Learned estimates of DFT results for real and hypothetical materials (not first-principles results)

1. Ca4Co3Ga16 (I4/m, no. 87): ML-r2SCAN meta-GGA predicted bandgap 0.00 eV